| compound | space group | theory | result |
|---|---|---|---|
| Sr2V4GaFe7O24 | P21/m | ML-r2SCAN+U | hole eff. mass 5.9 mₑ |
| silicon-arsenic-antimony-selenium glass (7 at.% Si, 10 at.% As, 16 at.% Sb and 67 at.% Se) | - | an ML model of a learned potential | mass per unit volume 4.43 g/cm3 |